# Estimates from a network trained on simulations for known or invented materials (not first-principles results)

Calculations on non-crystalline SiPTeOx (Si:P:Te = 76:14:10) with ML-r2SCAN+rVV10 (remark: a learned potential made the glass) yield a density of 2.64 g/cm³.
With ML-DFT-r2SCAN, we obtain for B in the Ir matrix (T = 600 K) a free energy of segregation to grain boundaries of -1.67 eV.
With ML-DFT-r2SCAN, we obtain for the Ca1 K1 O6 Sc1 Se1 (110) surface in P4/nmm a surface energy of 0.92 J/m2.
Calculations on a GaN channel with a Si0.7Zr0.3O1.45N0.36 dielectric with ML-r2SCAN with hybrid band edges (remark: a learned potential made the glass; this method failed a lab check) yield an electron barrier of 2.55 eV.
Calculations on the (0001) surface of Cs2PtZn in P-3m1 with ML-r2SCAN+rVV10 yield a work function of 1.92 eV.
With ML-DFT-r2SCAN, we obtain for RbSc(SO3)2 in Pnma (at 300 K) an isotopically pure lattice thermal conductivity of 1.02 W/(m K).
Calculations on Sc2ZrB6 in P6/mmm with ML-DFT-r2SCAN yield a bulk modulus of 214 GPa.
With ML-r2SCAN+rVV10, we obtain for Tl3Pm2ErTe6 in C2/m a hole mass of 0.221 m_e.
With ML-HSE06 with spin–orbit coupling, we obtain for GaAs0.6875Sb0.3125/In0.5625Al0.4375As on In0.875Al0.125As(001) (remark: this method failed a lab check) a hole barrier from the first layer into the second of 0.58 eV.
With ML-DFT-r2SCAN, we obtain for non-crystalline Al-Si-Sc-O-N (cation ratio Al:Si:Sc = 60:20:20, N/(N+O) = 0.21) (remark: a learned potential made the glass) an estimated gap with tail states of 3.33 eV.
Calculations on a neutral Ir vacancy (V_Ir) in Hf1 Ir2 Sn1 in Fm-3m (Ir-rich regime) with ML-DFT-r2SCAN yield a formation energy of -0.40 eV.
Calculations on the CoNiTe4 bilayer with ML-r2SCAN+rVV10 (remark: this method failed a lab check) yield a work of separation of 0.713 J/m².